Q: What does ML-r2SCAN give for Lu4Cu2O7 in P2_1/m, No. 11 (300 K)?
A: The κ_lat without phonon-isotope scattering is 5.0 W/(m K).

Q: What does ML-HSE06 give for GdNi2BiO5 in Cmcm, No. 63?
A: The high-frequency relative permittivity is 5.43.

Q: What does ML-HSE06+D3 give for Na5Cd5As2P3 in P31m, No. 157?
A: The formation enthalpy is -0.40 eV/atom.

Task: estimate the ML-r²SCAN+rVV10 result for SnGe2S6 in C2/c, No. 15.
Answer: effective mass of holes 1.41 m0

Q: What does ML-r²SCAN+rVV10 with HSE06 band edges give for CuAu(101) bonded to Sc2O3(110) (bixbyite structure)?
A: The electron injection barrier is 2.69 eV.

Task: estimate the ML-r2SCAN result for Mn4Al3P3Pd2 in F-43m, No. 216.
Answer: plasma energy ħω_p 2.08 eV

Q: What does ML-HSE06 on a learned potential's paths give for La vacancy migration in LaIO4 in I4_1/a, No. 88 (ion charge: 3, path: the easiest)?
A: The activation barrier for hopping is 2.17 eV.

Q: What does ML-r²SCAN with HSE06's shift give for glassy Al0.13As0.31Se0.56 (remark: a learned potential made the glass; this method failed a lab check)?
A: The estimated Tauc-plot optical bandgap is 1.63 eV.

Q: What does ML-r2SCAN give for the (10-10) surface of Nb2BSe in P63/mmc?
A: The work function Φ is 4.11 eV.

Task: estimate the ML model of a dielectric-dependent hybrid + SOC result for β-In0.25Al0.75GaO3/β-In0.5Al0.5GaO3 on β-Ga2O3(001) (remark: this method failed a lab check).
Answer: conduction band offset of β-Al0.5In0.5GaO3 with respect to β-Al0.75In0.25GaO3 -0.47 eV

Q: What does ML-r²SCAN with HSE06 band edges give for Fe3Ir on top of GaN(000-1) (remark: this method failed a lab check)?
A: The electron injection barrier is 1.17 eV.

Q: What does ML-r2SCAN give for AgNi4(AsO4)3 in I-42d?
A: The effective mass of holes is 12.5 m0.